Machine-learning estimates, not calculations

rock-salt MgO, +3 state of I on the O site paired with a O vacancy by ML-predicted r2SCAN => kinetic barrier to long-range diffusion 2.95 eV
α-quartz SiO2, substitutional Ge on the Si sublattice paired with an extra, interstitial Be atom by ML-predicted HSE06 (remark: shallow levels aren't counted) => transition level above valence band (+1/0) 4.68 eV
monoclinic HfO2, Zr on Hf's site next to interstitial H by estimated HSE06 => binding energy, neutral complex from neutral partners 0.21 eV
monoclinic ZrO2, In_Zr-S_O complex by estimated HSE06 => fixed-charge binding energy (q = +3) 1.55 eV
α-Al2O3, single H interstitial immediately neighbouring an extra Cu atom between lattice sites by surrogate HSE06 => energy lowering upon pairing, Cu_i(+2) + H_i(+1) → Cu_i–H_i(+3) -0.56 eV
wurtzite GaN, Ti in interstitial configuration in the +4 charge state by ML-predicted r2SCAN => rate-limiting migration barrier 1.77 eV
β-Ga2O3, Ti on Ga's site next to Ti on Ga's site by estimated HSE06 => binding energy of the 0 complex 0 eV
3C-SiC, nearest-neighbor pair of a nickel atom at an interstitial site and a fluorine interstitial by surrogate HSE06 (remark: shallow levels aren't counted) => transition level above valence band (0/-1) 1.5 eV
rutile GeO2, nearest-neighbor pair of an extra, interstitial C atom and N at an O site by ML-estimated HSE06 => stabilization energy of the pair in N_O(0) + C_i(+1) → N_O–C_i(+1) 2.47 eV
Hf0.5Zr0.5O2 in hafnia's polar orthorhombic form, with Hf and Zr in alternate (001) planes, Ga substituting for Hf next to substitutional Si on the Zr sublattice by ML-HSE06 => charge-neutral pair binding energy 0.77 eV
silicon, complex of Nb at a Si site and Se at a Si site by ML-predicted HSE06 => energy gain upon Nb_Si(+1) + Se_Si(0) → Nb_Si–Se_Si(+1) 1.1 eV
diamond, Sn_C-Cr_i pair by surrogate HSE06 => binding energy at E_F = mid-gap 0.69 eV
wurtzite AlN, vacancy-mediated Te_N (V_N partner), q = +2 by ML-estimated r2SCAN => migration enthalpy 4.86 eV
crystalline InGaZnO4, with Ga and Zn ordered in rows, As on In's site next to La on Ga's site by ML-predicted HSE06 => binding energy (positive if they attract) (As_In(+2) + La_Ga(0) → As_In–La_Ga(+2)) 0.35 eV
cubic GaP, first-neighbour pair formed by W substituting for Ga and a single F atom replacing P by estimated HSE06 => charge-conserving binding energy for F_P(-1) + W_Ga(-1) → F_P–W_Ga(-2) 1.24 eV
YF3 (Pnma), Br migration by the interstitial mechanism, orthorhombic, charge +3 by ML-r2SCAN => diffusion barrier 1.6 eV
cubic In2O3, complex of an Y-for-In substitution and the vanadium interstitial by surrogate HSE06 => binding energy (positive if they attract) (Fermi level at the host's own trapped hole's level) 0.11 eV
bulk 2H-WSe2, Cl_Se-Ge_W complex by ML-predicted HSE06 => binding energy (attraction positive) for Cl_Se(+1) + Ge_W(-1) → Cl_Se–Ge_W(0) 0.79 eV
c-BN, nearest-neighbor pair of interstitial lithium and a Mg_B substitution by surrogate HSE06 (remark: shallow levels aren't counted) => +1/0 level relative to the VBM 0.18 eV
zinc-blende GaAs (F-43m), complex of Al replacing a Ga atom and substitutional Mo on the Ga sublattice by ML-predicted HSE06 => neutral-state association energy 0.04 eV
zinc-blende ZnTe, V_Zn-V_Zn complex by ML-HSE06 => binding energy (positive if they attract) (between neutral defects) 0.98 eV
zincite (ZnO), nearest-neighbor pair of a V_Zn vacancy and a C atom occupying an O site by estimated HSE06 => association energy for C_O(+4) + v_Zn(0) → C_O–v_Zn(+4) 6.17 eV
zinc-blende InP (F-43m), Ba_In substitutional defect and one S atom in place of a host P atom side by side by estimated HSE06 => complex binding energy with E_F at the valence band's top 0.19 eV